Wherever a method is named below, the value is a machine-learned estimate of what it would give, not a calculation or measurement. Some random noise has been added.

We report the ML-estimated HSE06 pair binding energy for the Bi_Se substitutional defect and an added manganese atom on top of the layer on neighbouring sites in 1L MoSe2 (remark: all defects neutral) as 1.88 eV.
The ML-estimated HSE06 value of the binding energy Eb (energy cost of separating the pair) for neutral pair from neutral constituents for an interstitial silver atom next to an interstitial zinc atom in cubic boron monoarsenide (F-43m, no. 216) is about 0.9 eV.
In ML-estimated HSE06, the Eb (positive = bound) for neutral pair from neutral constituents associated with the Mn_Si–Hf_Ge pair in zinc-blende Si0.5Ge0.5 (modeled as an ordered alloy) is 1.81 eV.
Applied to CuZn (110) on TaSi2 (11-21) (C40 type) with 13.0 hydrogen atoms per square nanometre between them (remark: not checked against measurements), ML-estimated r2SCAN gives the work of separation (relaxed, with the impurity staying on whichever surface gives the lower energy) as 1.03 J m-2.
[ML-estimated r2SCAN] The interfacial segregation energy (energy at the preferred interface site, taking the semiconductor interior as zero) for fluorine at an interstitial site at the plane of contact between Cu and Si (110) (remark: an idealized interface) is -0.96 eV.
Result for Br on S's site next to C on W's site in 2H-WS2 (P63/mmc), ML-estimated HSE06 level, E_bind (neutral pair from neutral constituents, energy cost of separating the pair): about 1.9 eV.
We report the ML-estimated r2SCAN impurity-modified work of separation for the Os (0001)/PbF2 (110) (fluorite type) interface after the addition of 4.1e14 atoms/cm² of sulfur (remark: not checked against measurements) as about 0.1 J m-2.
Checked the ML-estimated HSE06 association energy (isolated defects minus complex) for neutral defects for Sr replacing Si next to a Li interstitial in zincblende Si0.5Ge0.5 (F-43m, no. 216, alloy in an ordered configuration) and got 2.0 eV.
Applied to Cu (001) on V2C (111) (ζ-Fe2N type) with 0.64 ML of chlorine trapped beneath the film (remark: not checked against measurements), ML-estimated r2SCAN gives the work of separation (relaxed separated slabs minus the joined interface, per unit area, with the impurity on its preferred side) as 0.4 J m-2.
At the ML-estimated HSE06 level, the binding energy (positive if they attract) (between neutral defects) for Mn on B's site next to Sr on B's site in h-BN (P63/mmc) is 1.40 eV.
Evaluating the binding energy (positive if they attract) (between neutral defects) for a nearest-neighbor $\mathrm{Ag_{i}}$–$\mathrm{Zn_{Si}}$ pair in zincblende SiGe (F$\bar{4}$3m, #216, an ordered alloy) with ML-estimated HSE06 gives 1.77 eV.
Estimated binding energy E_b (neutral pair from neutral constituents, energy cost of separating the pair) for the Te_O–H_O center in bixbyite indium sesquioxide (Ia-3, no. 206) (ML-estimated HSE06): 0.05 eV.
If you need the neutral-interstitial binding energy for the Bi2V complex in diamond-cubic Ge (Fd-3m) after capturing the nickel interstitial, ML-estimated HSE06 gives 1.9 eV.
ML-estimated HSE06 predicts the pair binding energy (positive means attraction) for neutral pair from neutral constituents for the niobium–tungsten complex (Nb_i–W_i) in Si to be 0.9 eV.
